These calculated values have been blurred a little, so none is exact

compound & case & theory & pair binding energy for Fermi level in the middle of the gap (energy released on pairing) [eV] \\
\hline
2H-AlN & lithium atom occupying an aluminum lattice site next to a scandium atom occupying an aluminum lattice site & approximate HSE06 & 0.31 \\